Within ML-r²SCAN with HSE06 band edges, VNi2Ga on top of InAlAs2(110) (remark: this method failed a lab check) is found to have a barrier height Φ_Bn of 0.36 eV.

Within ML-r2SCAN, PdSb on top of 3C-SiC(001) is found to have an energy per unit interface area of 1.31 J m⁻².